crystalline MoC/a-HfSiO<sub>4</sub> was studied in ML-DFT (r2SCAN) (remark: a learned potential made the glass; this method failed a lab check), where its effective metal work function equals 4.5 eV.